# Estimates from a network trained on simulations for real and hypothetical materials

- LiCrMo2O8 [P-1, triclinic]: ML-r²SCAN+U (remark: without LO-TO splitting) highest phonon wavenumber at q = 0 (without LO–TO splitting) 979 cm^-1
- Sr5CoSn2 [I4/mcm, tetragonal]: ML-r²SCAN K_0 27 GPa
- VNbMoO6 [P4_2nm, tetragonal]: ML-r²SCAN+U and HSE06 ε_∞ 7.3
- Tb16ZnP15 [P3m1]: ML-r²SCAN (remark: 4f levels left out) predicted E_gap 0.0 eV
- I4/mmm Sr2TiO4(110) on F-43m GaP(110): ML-r²SCAN+rVV10 with HSE06 band edges VBO (film − the substrate) -2.8 eV
- HoCo2SiPd6Rh [C2]: ML-r²SCAN K_0 169 GPa
- Zn2GaO2N [Cmc2_1, orthorhombic], H interstitial: ML-HSE06 (remark: further charges may be stable) donor level (+1/0) above E_v 2.7 eV
- Cd4Ga6O12Te [I-43m, cubic], (110) face: ML-r²SCAN surface formation energy 1.1 J/m^2
- NiAl (110)/LaInO3 (100): ML-r²SCAN+rVV10 (remark: this method failed a lab check) interfacial work of separation 1.8 J/m^2
- LaSi2 on AlGaN2(000-1): ML-r²SCAN interfacial energy σ 0.6 J/m^2
- Ti2ZnIn [I4/mmm, tetragonal], (112) face: ML-r²SCAN surface formation energy 1.5 J/m^2
- As8W3Se12S9 [P-1, triclinic]: ML-HSE06 predicted E_gap 1.6 eV
- amorphous Si17As7Se66Te10: ML-r²SCAN+rVV10 (remark: a learned potential made the glass) ΔE_form -0.2 eV atom⁻¹
- Zr3MoRh2 [P-3m1, trigonal]: ML-r²SCAN ΔH_f -0.6 eV atom⁻¹
- Hf3WN6 [Pna21], (010) surface: ML-r²SCAN ionization energy 5.9 eV
- amorphous gallium-germanium-sulfur (19 at.% Ga, 43 at.% Ge and 38 at.% S): ML-r²SCAN+rVV10 (remark: a learned potential made the glass) dens. 4.1 g/cm3